Throughout this document, values are a machine-learned model's estimates of what the named functional would produce, not calculations or measurements. Some random noise has been added.

Q: What is the estimated HSE06 pair binding energy for a pair of adjacent defects in germanium comprising an extra Pd atom between lattice sites and Ni occupying one Ge site (remark: all defects neutral)? A: 1.30 eV.
The relaxed work of adhesion that estimated r2SCAN assigns to a film of Sc(0001) on CrB-type VB(101) with O impurities at 1.3e15 cm⁻² at the interface (remark: not checked against measurements) is about 2.0 J/m2.
If you need the segregation energy (negative when the best interface site is more stable than a site inside the semiconductor) for a single Al interstitial placed at the HfGa3-on-Si(110) interface (remark: an idealized interface), estimated r2SCAN gives about -2.3 eV.
In this work, the defect binding energy (pair and separate parts all uncharged, positive means bound) for wurtzite ZnO containing the Cl_i defect and the O interstitial as nearest neighbours at the estimated HSE06 level is about 0.54 eV.
The estimated r2SCAN value of the relaxed work of separation (impurity left on the energetically preferred surface) for Co(0001) on Mo2C(101) (ζ-Fe2N structure) with an amount of N equivalent to 0.61 ML where the two meet (remark: not checked against measurements) is 3.1 J/m².
For SiGe (F-43m) with Ga at a site normally held by Ge sitting right next to substitutional S on the Ge site (remark: all defects neutral), the pairwise binding energy expected from estimated HSE06 is 1.60 eV.
The value we adopt for the estimated r2SCAN separation energy per unit area (after relaxation, impurity kept on the side that minimizes the energy) of the TiN(001)/rhenium diboride-type ReB2(11-20) stack with 8.9 atoms/nm² of Ti between the layers (remark: not checked against measurements) is 2.3 J/m².
Estimated HSE06 binding energy (cost of moving the two defects far apart, all species neutral) for orthorhombic Si2N2O containing the Pt_Si substitutional defect and interstitial vanadium as nearest neighbours: 6.8 eV.
